| Compound | Space group | System | Theory | Remark | Result |
|---|---|---|---|---|---|
| Fr3Sb2I6Cl3 | #164 | - | ML-r²SCAN+rVV10 | - | formation energy per atom -1.24 eV atom⁻¹ |
| TaRu/InAlP2(110) Schottky contact | - | - | ML-DFT (r2SCAN) | - | interface energy per unit area 0.42 J/m2 |
| Sr3NbAs3O | #62 | - | ML-DFT (r2SCAN) | - | static dielectric constant κ 12.2 |
| Sr2Hf3O8 | #212 | - | ML-DFT (r2SCAN) | - | K0 106 GPa |
| rhenium | #229 | dilute limit of Ag doping | ML-DFT (r2SCAN) | - | impurity solution energy relative to its pure element 1.83 eV |
| titanium(0001) [P63/mmc]/Ba2BiSbO6(01-12) [R-3] interface | - | - | ML-r²SCAN+rVV10 | this method failed a lab check | work of separation W_sep 3.47 J/m2 |
| Y3MnAlS7 | #173 | - | ML-DFT (r2SCAN) | - | hole eff. mass 2.91 m0 |
| Na2In2Te3 | #59 | - | ML-DFT (r2SCAN) | - | electron effective mass m* 0.29 m0 |
| divanadium carbide/gallium nitride (000-1) Schottky contact | - | - | ML-r²SCAN with HSE06 band edges | this method failed a lab check | n-type Schottky barrier 0.69 eV |
| gadolinium oxide (110) [Ia-3]/calcium hydride iodide (001) [P4/nmm] interface, lattice match 2 | - | - | ML-r²SCAN+rVV10 | this method failed a lab check | work of separation W_sep 0.27 J/m2 |
| BaMgBiF | #129 | O substituting for F (OF) | an ML model of the study of a defect (r²SCAN+rVV10, against HSE06's band edges) | further charges may be stable | E_f(defect) at EF = (EV + EC)/2 for the most favorable chemical potentials 1.63 eV |
| Sc2O2Se | #194 | (10-12) surface plane, from the bulk band edges | ML-DFT (r2SCAN) | - | ionization potential (IP) 4.00 eV |